Estimates from a network trained on simulations for real and hypothetical materials

compound; space group; case; method; isotopically pure lattice thermal conductivity [W/(m K)]
orthorhombic ScBeYS4; Imma; evaluated at temperature T = 300 K; ML-r²SCAN; 6
hexagonal AgLu3O6; P6_3; evaluated at temperature T = 300 K; ML-r²SCAN; 5